Values estimated by a neural network for known or invented materials (not first-principles results):

SnTiF6 (space group P1) by ML-r²SCAN => static dielectric constant 20.1